- K3Ag2FeCl9 (space group C2/m): ML-HSE predicted VBM–CBM gap 0.00 eV
- K2Sn3Ge2 (space group C2/m): ML-r²SCAN elastic shear modulus 15.8 GPa
- La10Si3Ag4Ir2 (space group Pmn21): ML-r²SCAN enthalpy of formation -0.56 eV atom⁻¹
- In0.0625Ga0.9375P/InP on GaAs(110): ML-HSE06 with spin–orbit coupling (remark: this method failed a lab check) hole barrier from In0.0625Ga0.9375P into InP -0.14 eV
- GaN covered by La0.6Ti0.4O1.46P0.16: ML-r2SCAN with hybrid band edges (remark: a learned potential made the glass; this method failed a lab check) conduction-edge offset (La0.6Ti0.4O1.46P0.16 relative to GaN) 1.57 eV
- YB12(110)/Rh2P(110) junction: ML-r2SCAN+rVV10 (remark: this method failed a lab check) work of separation 3.75 J m⁻²
- Pd2CuIn (space group Pmmn), single In ↔ Pd site swap, charge: 0: ML-r²SCAN formation energy of a close antisite pair 1.18 eV
- Pd4AgCd(101) surface (space group C2/m): ML-RPBE ΔE_O (RPBE) 1.57 eV
- amorphous Ti56Ge25Zr19 oxide: ML-r2SCAN+rVV10 (remark: a learned potential made the glass) mass density ρm 4.29 g cm⁻³
- Na2Al2Zn9Sn2S16 (space group P-1): ML-r²SCAN (remark: without LO-TO splitting) highest optical phonon frequency at Γ 457 1/cm
- Tl3TaSe4 (space group I-43m), Tl migration by the vacancy mechanism, charge: 1, path: the easiest: ML-r2SCAN+rVV10 on a learned potential's paths barrier height for migration 0.22 eV
- Ir (iridium) (space group Fm-3m), Ir interstitial migration, path: the easiest: ML-r2SCAN on a learned potential's paths barrier height for migration 0.83 eV